Machine-learning estimates, not calculations

We ran ML-r2SCAN+rVV10 on Fm-3m Ca(100) on Pm-3m FeNi3(100) and found that its work of separation is 2.5 J/m².

When Pnma HfSi(110) on Fm-3m Ni(100) is calculated with ML-r2SCAN+rVV10, the work of separation is 4 J/m².

When a Ru₂Si(001) [Pnma]/CuBSe₂(101) [I-42d] junction is calculated with ML-r2SCAN+rVV10 (remark: this method failed a lab check: work of separation), the work of separation is 2.4 J/m².

We ran ML-r2SCAN+rVV10 on Fm-3m HfN(100) on P-6m2 ZrTe(10-10) and found that its work of separation is 1.2 J/m².